ML estimates for materials that may not exist (not calculations)

ML-r2SCAN run on Ni6InPb [P4/mmm] finished: plasma frequency = 2.96 eV
ML-r²SCAN+rVV10 run on ordered IrSb1.5As1.5 [No. 148] finished: hole mass = 0.142 m_e
ML-r2SCAN run on Na3Sc5Bi2S12 [No. 8] finished: mean electron mass = 1.25 electron masses
ML-r2SCAN run on Bi in the Co matrix (T = 500 K) finished: free energy of segregation to grain boundaries = -1.07 eV
ML-HSE06 run on Cs2LiPbBr6 [No. 164] finished: estimated band gap = 0.00 eV
ML-HSE06 run on (510)-oriented FeScO3 surface [No. 8], from the bulk band edges finished: ionization potential = 7.16 eV
ML-r2SCAN run on (0001)-oriented KTi9Ta3C8O6 surface [No. 157] finished: work function = 1.64 eV
ML-HSE06 run on chalcopyrite BeGeAs2, substitutional chromium impurity at the germanium site (remark: further charges may be stable) finished: transition level above valence band (0/-1) = 0.46 eV